Estimated by a model fitted to DFT

Im-3m Nb(100) on P4/nmm LaCuOSe(102) by ML-predicted r2SCAN+rVV10 (remark: this method failed a lab check: work of separation) → work of separation 2.11 J/m²
Al3Sc(111) on a V-terminated V3Si(001) (A15 type) substrate by ML-predicted r2SCAN+rVV10 (remark: this method has passed no lab check, and failed one on pairs that react) → work of separation 3.26 J/m²
film of AlGa3N4(010) [wurtzite (11-20)] on TlF(100) by ML-predicted r2SCAN+rVV10 → work of separation 0.59 J/m²
film of Fe(111) on β-W(111) by ML-predicted r2SCAN+rVV10 → work of separation 6.39 J/m²
Pm-3m CsCl(100) on Fm-3m K2SiF6(110) by ML-predicted r2SCAN+rVV10 → work of separation 0.29 J/m²
P63/m Si3N4(10-10) on Pnnm Bi2O2S(021) by ML-predicted r2SCAN+rVV10 → work of separation 1.5 J/m²
film of HfSi2(010) on Mo2N(100) by ML-predicted r2SCAN+rVV10 → work of separation 3.58 J/m²
film of GaPO4(10-12) on SrCl2(110) by ML-predicted r2SCAN+rVV10 → work of separation 1.18 J/m²
P63/mcm Nb5N6(10-12) on P-6m2 TaN(11-20) by ML-predicted r2SCAN+rVV10 → work of separation 2.86 J/m²
Rh(001) on B-ended MgB2(0001) (aluminium diboride structure) by ML-predicted r2SCAN+rVV10 (remark: this method has passed no lab check, and failed one on pairs that react) → work of separation 5.62 J/m²
film of LaMg2(100) on monoclinic Ga2O3(100) by ML-predicted r2SCAN+rVV10 (remark: this method failed a lab check: work of separation) → work of separation 1.21 J/m²
P6222 TaGe2(0001) on R-3m Bi2Te3(0001) by ML-predicted r2SCAN+rVV10 (remark: this method failed a lab check: work of separation) → work of separation 0.92 J/m²
Ru(0001) on an Y-terminated YB2(0001) (aluminium diboride type) substrate by ML-predicted r2SCAN+rVV10 (remark: this method has passed no lab check, and failed one on pairs that react) → work of separation 3.82 J/m²
film of CoPt(100) on Bi3Se4(0001) by ML-predicted r2SCAN+rVV10 → work of separation 2.19 J/m²
R-3m Y2C(0001) on P63mc CdBr2(0001) by ML-predicted r2SCAN+rVV10 (remark: this method failed a lab check: work of separation) → work of separation 1.84 J/m²
film of TiRe(100) on HfN(100) by ML-predicted r2SCAN+rVV10 → work of separation 6.59 J/m²